Surrogate-model predictions

| Compound | Symmetry | Case | Method | Remark | Result |
|---|---|---|---|---|---|
| GaN (gallium nitride) | - | W incorporated on the Ga sublattice neighboring S incorporated on the N sublattice | ML-estimated HSE06 hybrid DFT | - | pairing energy for (S(N)–W(Ga))^{+} from S(N)^{+} + W(Ga)^{0} (positive = bound) 0.41 eV |
| m-zirconium dioxide | - | Ti incorporated on the Zr sublattice neighboring As incorporated on the O sublattice | ML-HSE06 hybrid DFT | shallow levels aren't counted | (+/-) charge transition level above the VBM 2.55 eV |
| CdTe (cadmium telluride) | - | interstitial Fe atom neighboring Ca incorporated on the Cd sublattice | surrogate HSE06 hybrid DFT | - | pairing energy for neutral pair from neutral constituents (positive = bound) 0.12 eV |
| baddeleyite-type hafnia | - | interstitial H atom neighboring P incorporated on the O sublattice | ML-predicted HSE06 hybrid DFT | shallow levels aren't counted | (2+/0) charge transition level above the VBM 2.28 eV |
| 4H-silicon carbide | P6_3mc, No. 186 | Ta diffusing interstitially, 5+ charge state | ML-predicted r2SCAN meta-GGA | - | migration barrier 2.27 eV |
| alpha-quartz SiO2 | P3221 | Re on Si's site next to interstitial K | ML-HSE06 hybrid DFT | - | pairing energy for (Re(Si)–K(i))^{3+} from Re(Si)^{2+} + K(i)^{+} (positive = bound) -1.18 eV |
| Si2N2O | Cmc21 | Ga on N's site next to P on Si's site | surrogate HSE06 hybrid DFT | - | pairing energy for EF at the VBM (positive = bound) -0.59 eV |
| β-silicon nitride | P6_3/m, No. 176 | Mn incorporated on the Si sublattice neighboring La incorporated on the Si sublattice | ML-estimated HSE06 hybrid DFT | shallow levels aren't counted | (0/-) charge transition level above the VBM 1.88 eV |
| zircon-type hafnium silicate | - | In incorporated on the Si sublattice neighboring Ge incorporated on the Si sublattice | estimated HSE06 hybrid DFT | - | pairing energy for (Ge(Si)–In(Si))^{3-} from Ge(Si)^{2-} + In(Si)^{-} (positive = bound) -0.36 eV |
| GaSb (gallium antimonide) | - | interstitial Cl atom neighboring P incorporated on the Sb sublattice | ML-estimated HSE06 hybrid DFT | - | pairing energy for EF at midgap (positive = bound) 0.44 eV |
| beta-gallium(III) oxide | C2/m, No. 12 | interstitial Li atom neighboring Cd incorporated on the Ga sublattice | ML-predicted HSE06 hybrid DFT | - | pairing energy for EF at midgap (positive = bound) 0.63 eV |
| bixbyite indium(III) oxide | Ia-3, No. 206 | O vacancy neighboring As incorporated on the In sublattice | estimated HSE06 hybrid DFT | - | pairing energy for (As(In)–V(O))^{4+} from As(In)^{2+} + V(O)^{2+} (positive = bound) -0.82 eV |